Learned estimates of DFT results for materials that may not exist (not simulated directly):

1. a-Ta2O5-TiO2-PbO (29 mol% Ta2O5 and 27.1 mol% PbO, balance TiO2): ML-r²SCAN with HSE06's shift (remark: a learned potential made the glass; this method failed a lab check) predicted Tauc gap 4.0 eV
2. a-ZrO2 with a Nb3Au metal gate: ML-r2SCAN (remark: a learned potential made the glass; this method failed a lab check) effective work function 4.0 eV
3. AgGaS3Zn in #122: ML-r2SCAN bulk modulus 73 GPa
4. Hf3N8Si3 in #38, (Hf_N + N_Hf) defect complex, charge: 0: ML-r2SCAN energy to exchange two nearby atoms 9.3 eV
5. BCu4MoO7Si in #38: ML-r2SCAN energy of formation -1.6 eV per atom
6. GaAlP2 in P-4m2, Mg on Al's site: ML-HSE06 (remark: further charges may be stable) transition level above valence band (0/-1) 0.0 eV
7. Hf2In(11-20) surface in #194: ML-r2SCAN surface energy 1.5 J/m²
8. AtBrCa(113) surface in #129: ML-r2SCAN ionization potential 6.3 eV
9. TiSiO4 in F-43m, interstitial H: ML-HSE06 (remark: further charges may be stable) transition level above valence band (0/-1) 5.0 eV
10. SrxCa1−xTiO3 (x = 0.5)/LaScO3 heterojunction grown on GdScO3(001): an ML model of a dielectric-dependent hybrid + SOC (remark: this method failed a lab check) hole barrier from the first layer into the second 0.2 eV
11. a-Al0.5Si0.42Sr0.08O1.48N0.13: ML-r2SCAN (remark: a learned potential made the glass) predicted gap with tail states 3.8 eV
12. Ca2GaNi2 in #15: ML-r2SCAN plasma frequency 2.8 eV
13. a-HfO2-TeO2 (44 mol% TeO2, balance HfO2): ML-r²SCAN with HSE06's shift (remark: a learned potential made the glass; this method failed a lab check) predicted Tauc gap 3.9 eV
14. amorphous Fe61B16Co11C12: ML-r2SCAN (remark: a learned potential made the glass) density 7.3 g/cm³
15. CrMn4Mo3 in #123: ML-r2SCAN shear modulus 74 GPa
16. Ag7As9CaRb14Sr2 in #2, As vacancy: ML-DD-RSH-CAM (remark: further charges may be stable) transition level above valence band (0/-1) 2.2 eV